1. Al2Ga4Se3F12 in P-4m2, tetragonal: ML-r2SCAN+rVV10 hole effective mass mp* 1.70 m_0
2. RaHfO3 in Pm-3m, cubic: ML-r²SCAN hole effective mass mp* 1.87 m_0
3. ThCo2F8 in P21/c, monoclinic: ML-r²SCAN hole effective mass mp* 39 m_0
4. K3Cr2AsC3S15 in P21/c, monoclinic: ML-r2SCAN+rVV10 hole effective mass mp* 8.7 m_0